Estimated by a model fitted to DFT

Compound	Method	Remark	Work of separation [J/m²]
P63/mmc Mg(0001) on Fm-3m Ag(111)	estimated r²SCAN+rVV10	-	1.8
Fm-3m LiBr(110) on F-43m InSb(100)	estimated r²SCAN+rVV10	-	0.3
Hf-terminated orthorhombic perovskite-type SrHfO₃ (101) with a Cu (111) overlayer	estimated r²SCAN+rVV10	this method failed a lab check: a work of adhesion's change between two substrates	1.3
Os (0001)/PdCoO₂ (011̄2) interface	estimated r²SCAN+rVV10	-	3.1
Pd (110)/YbPd (111) interface	estimated r²SCAN+rVV10	-	3.3
V₂AlC (0001)/Pb (110) interface	estimated r²SCAN+rVV10	-	2.6
Pt₃Ge₂ (100)/fcc Co (110) interface	estimated r²SCAN+rVV10	-	4
TmAu (100)/CrB₄ (101) interface	estimated r²SCAN+rVV10	-	3.4